ML-r2SCAN gives RuAgZn2 in P4/mmm a predicted band gap of 0.00 eV.
ML-r2SCAN gives Sr2Pd4ZnSb3 in P-4m2 a predicted band gap of 0.00 eV.
ML-r2SCAN gives InNi2Tb2 in P4/mbm (remark: 4f levels left out) a predicted band gap of 0.00 eV.
ML-r2SCAN0 gives cesium strontium chloride in Cmcm a predicted band gap of 7.59 eV.
ML-r2SCAN gives W5CoZr12LaC18 in P1 a predicted band gap of 0.00 eV.
ML-r2SCAN predicts that pyrochlore holmium pyrogermanate (remark: 4f levels left out) has a predicted band gap of 4.19 eV.
ML-r2SCAN predicts that InHgBa in P63mc has a predicted band gap of 0.00 eV.
ML-r2SCAN+rVV10 predicts that RbLiCN2 in P4/nmm has a predicted band gap of 3.72 eV.
ML-r2SCAN gives Mg4RhBa2Si3 in P-4m2 a predicted band gap of 0.00 eV.
ML-r2SCAN+rVV10 gives C14H12F12At2Ta2 in P-1 a predicted band gap of 3.06 eV.
ML-r2SCAN predicts that SnIrCoSc in F-43m has a predicted band gap of 0.00 eV.
ML-r2SCAN gives W3B2 in Fddd a predicted band gap of 0.00 eV.
ML-r2SCAN predicts that Au2Ni4Y2Ba in Cmmm has a predicted band gap of 0.00 eV.
ML-r2SCAN gives Al3In3B8Ir2O24 in P-1 a predicted band gap of 2.56 eV.
ML-r2SCAN gives Li23Ti8O32 in Cm a predicted band gap of 0.75 eV.
ML-r2SCAN predicts that ZnCuHo4 in F-43m (remark: 4f levels left out) has a predicted band gap of 0.00 eV.
ML-r2SCAN gives Au2PtPdBa8 in P2/m a predicted band gap of 0.00 eV.
ML-r2SCAN predicts that BeCr3Si2Ni2 in P-4m2 has a predicted band gap of 0.00 eV.
ML-r2SCAN predicts that V8Ir5S in I-4 has a predicted band gap of 0.00 eV.
ML-r2SCAN predicts that YNa2 in R-3m has a predicted band gap of 0.00 eV.
ML-r2SCAN gives VTiMgNd2N5 in Immm (remark: 4f levels left out) a predicted band gap of 0.00 eV.
ML-r2SCAN predicts that Zr8Sc2P2Pt2Se in P4mm has a predicted band gap of 0.00 eV.
ML-r2SCAN predicts that Sn2PdLa5 in Pbam has a predicted band gap of 0.00 eV.
ML-r2SCAN predicts that KNb2CS2 in P-3m1 has a predicted band gap of 0.00 eV.